Estimates from a network trained on simulations for real and hypothetical materials (not calculations):

With ML-HSE06 + spin-orbit coupling, we obtain for the junction between AlGaAs (50% Al) and AlAs on GaAs(110) a predicted energy gap of AlAs of 2.0 eV.
Calculations on the junction between CdSTe (87.5% Te) and Zn0.125Cd0.875Se0.25Te0.75 on CdTe(001) with ML-HSE06 + spin-orbit coupling yield a predicted energy gap of Zn0.125Cd0.875Se0.25Te0.75 of 1.1 eV.
Calculations on the junction between MgS and InGaP (12.5% In) on InP(001) with ML-HSE06 + spin-orbit coupling yield a predicted energy gap of In0.125Ga0.875P of 1.0 eV.
Calculations on the junction between InGaP (93.75% In) and AlGaSb (62.5% Al) on InP(001) with ML-HSE06 + spin-orbit coupling yield a predicted energy gap of Al0.625Ga0.375Sb of 1.0 eV.
Calculations on In0.25Al0.75As/MgS on InP(001) with ML-HSE06 + spin-orbit coupling yield a predicted energy gap of MgS of 4.0 eV.
Calculations on the junction between Al0.0625Ga0.9375As0.9375Sb0.0625 and InGaP (43.75% In) on InP(001) with ML-HSE06 + spin-orbit coupling yield a predicted energy gap of In0.4375Ga0.5625P of 1.3 eV.
Calculations on the junction between GaAsSb (43.75% Sb) and ZnSTe (31.25% Te) on GaAs(001) with ML-HSE06 + spin-orbit coupling yield a predicted energy gap of ZnS0.6875Te0.3125 of 2.1 eV.
Calculations on the junction between GaAsP (12.5% P) and Al0.5Ga0.5P0.625Sb0.375 on GaAs(110) with ML-HSE06 + spin-orbit coupling yield a predicted energy gap of Al0.5Ga0.5P0.625Sb0.375 of 1.3 eV.
With ML-HSE06 + spin-orbit coupling, we obtain for the junction between AlSb and Al0.9375Ga0.0625As0.3125Sb0.6875 on InP(001) a predicted energy gap of Al0.9375Ga0.0625As0.3125Sb0.6875 of 1.3 eV.
Calculations on the junction between SiGe (93.75% Ge) and Si on Ge(001) with ML-HSE06 + spin-orbit coupling yield a predicted energy gap of Si of 0.47 eV.
With ML-HSE06 + spin-orbit coupling, we obtain for the junction between MgS0.25Se0.5Te0.25 and InAsP (31.25% P) on InP(001) a predicted energy gap of InAs0.6875P0.3125 of 0.7 eV.
Calculations on GaP/Al0.0625Ga0.9375As0.75Sb0.25 on GaAs(001) with ML-HSE06 + spin-orbit coupling yield a predicted energy gap of Al0.0625Ga0.9375As0.75Sb0.25 of 1.0 eV.